Values estimated by a neural network (not calculations).

We ran ML-r²SCAN on K8La8BiNb7O32 in P1 and found that its estimated E_gap is 1.41 eV.
We ran an ML model of a learned potential on amorphous Te-Si-S (19 at.% Si and 10 at.% S, balance Te) and found that its volumetric mass density is 4.60 g/cm3.
When amorphous Se-Sb-Ge-C (26 at.% Sb, 18 at.% Ge and 15 at.% C, balance Se) is calculated with an ML model of a learned potential, the volumetric mass density is 4.83 g/cm3.
When a (20-1) slab of Lu5Al2 in C2/c is calculated with ML-r²SCAN, the WF is 3.50 eV.
We ran ML-r²SCAN+rVV10 with HSE06 band edges on F-43m GaAs(110) on Fm-3m BaTe(100) and found that its hole barrier from GaAs into BaTe is 0.36 eV.
When Hg3Zn12VSe16 in P-1 is calculated with ML-HSE06, the estimated E_gap is 1.02 eV.
We ran ML-r²SCAN+rVV10 with HSE06 band edges on NiAl(110) on Y2O3(110) (bixbyite structure) and found that its Schottky barrier to the conduction band is 2.09 eV.
When amorphous Se-Na (36 at.% Na, balance Se) is calculated with ML-r²SCAN with HSE06's shift (remark: a learned potential made the glass; this method failed a lab check), the estimated Tauc band gap is 1.72 eV.
We ran ML-r²SCAN on the (001) surface of C4H6PtS6 in P21/c and found that its ionisation energy is 5.13 eV.
We ran ML-r²SCAN+rVV10 on C2/m TaTe2(20-1) on Fd-3m YPt2(100) (remark: this method failed a lab check) and found that its work of separation is 1.54 J m-2.
We ran ML-r²SCAN on the (001) surface of CaSc2SnN4 in I-42m and found that its ionisation energy is 3.57 eV.
When a (210) slab of Sr2PbSe in P4/mmm is calculated with ML-r²SCAN+rVV10, the E_surf is 0.63 J m-2.